Calculated results with some random noise added

crystal & space group & case & functional & remark & transition level above valence band (+3/+1) [eV] \\
\hline
α-quartz SiO2 & P3221 & C_O-B_Si associate & approximate HSE06 & B_Si–C_O(+3) may not be converged; the host may rearrange around B_Si–C_O(+3) & 0.87 \\